{"formula": "Pnma TiB(001) on P-4m2 InGaP2(100) [zincblende (110)]", "xc": "ML-r2SCAN+rVV10 with HSE06 band edges", "remark": "this method failed a lab check", "electron Schottky barrier [eV]": 0.8}
{"formula": "rhombohedral NiCl2 (0001) contacted by tetragonal TiAl (001)", "xc": "ML-r2SCAN+rVV10 with HSE06 band edges", "remark": "this method failed a lab check", "electron Schottky barrier [eV]": 1.2}
{"formula": "P-62m Yb3Si5(10-10) on P63mc GaN(11-20), fit 2", "xc": "ML-r2SCAN+rVV10 with HSE06 band edges", "remark": "this method failed a lab check", "electron Schottky barrier [eV]": 1.1}
{"formula": "rhombohedral BaTiF6 (11-20) contacted by cubic Pt (100)", "xc": "ML-r2SCAN+rVV10 with HSE06 band edges", "remark": "this method failed a lab check", "electron Schottky barrier [eV]": 1.2}
{"formula": "cubic Sc2O3 (110) contacted by cubic Fe (110)", "xc": "ML-r2SCAN+rVV10 with HSE06 band edges", "remark": "this method failed a lab check", "electron Schottky barrier [eV]": 1.7}
{"formula": "P42/mnm RuO2(100) on P-3m1 MgBr2(0001)", "xc": "ML-r2SCAN+rVV10 with HSE06 band edges", "remark": "this method failed a lab check", "electron Schottky barrier [eV]": 3.3}
{"formula": "tetragonal AgAlTe2 (101) contacted by monoclinic Pt6Si5 (001)", "xc": "ML-r2SCAN+rVV10 with HSE06 band edges", "remark": "this method failed a lab check", "electron Schottky barrier [eV]": 1.2}
{"formula": "Fm-3m ScSe(100) on F-43m CdS(110)", "xc": "ML-r2SCAN+rVV10 with HSE06 band edges", "remark": "this method failed a lab check", "electron Schottky barrier [eV]": -0.1}